Neural-network predictions for possibly hypothetical materials (not simulated directly)

W at the Ta position in Zn2TaN3 (Cmc21) was studied in ML-DFT-HSE06 (remark: further charges may be stable), where its (+1/0) thermodynamic transition level above the valence band edge equals 2.76 eV. Within ML-r2SCAN with HSE06 band edges, a native O interstitial in CaCu2O4 (I41/a) (remark: further charges may be stable) is found to have a (+1/0) thermodynamic transition level above the valence band edge of 0.80 eV. Within ML-DFT-HSE06, P at the Si position in ZnSiAs2 (I-42d) (remark: further charges may be stable) is found to have a (+1/0) thermodynamic transition level above the valence band edge of 1.32 eV. Within ML-DFT-HSE06, W on Ta's site in CoTaF7 (Pa-3) (remark: further charges may be stable) is found to have a (+1/0) thermodynamic transition level above the valence band edge of 3.19 eV. Within ML-r2SCAN with HSE06 band edges, Nb at the Zr position in Mg2Zr2AsP3 (C2) (remark: further charges may be stable) is found to have a (+1/0) thermodynamic transition level above the valence band edge of 0.80 eV. A F vacancy defect in BaMgF4 (Cmc21) was studied in ML-DFT-HSE06 (remark: further charges may be stable), where its (+1/0) thermodynamic transition level above the valence band edge equals 7.73 eV. Within ML-DFT-HSE06, N at the O position in LiNbO3 (R3c) (remark: further charges may be stable) is found to have a (+1/0) thermodynamic transition level above the valence band edge of 2.13 eV. Interstitial Si in Si(TeO3)2 (P21/c) was studied in ML-r2SCAN with HSE06 band edges (remark: further charges may be stable), where its (+1/0) thermodynamic transition level above the valence band edge equals 3.13 eV. Within ML-r2SCAN with HSE06 band edges, N vacancy in YInN2 (P-3m1) (remark: further charges may be stable) is found to have a (+1/0) thermodynamic transition level above the valence band edge of 1.82 eV. A Mn vacancy defect in Na2MnZr2S6 (C2/m) was studied in ML-r2SCAN with HSE06 band edges (remark: further charges may be stable), where its (+1/0) thermodynamic transition level above the valence band edge equals 0.35 eV. Ta at the Zr position in Mg4ZrN4 (P-1) was studied in ML-DFT-HSE06 (remark: further charges may be stable), where its (+1/0) thermodynamic transition level above the valence band edge equals 2.41 eV. Interstitial H in Rb2UO2(P2O7) (Pmmn) was studied in ML-DFT-HSE06 (remark: further charges may be stable), where its (+1/0) thermodynamic transition level above the valence band edge equals 2.91 eV.